Crystal  Space group  Functional  Remark  Result
K3VTeSe3  F-43m, cubic  ML-r²SCAN  -  electronic contribution to the dielectric constant from r2SCAN 4.50
Se0.68Sn0.14As0.09Te0.09 glass  -  ML-r2SCAN with HSE06's shift  a learned potential made the glass; this method failed a lab check  estimated optical band gap Eg from the Tauc plot 1.18 eV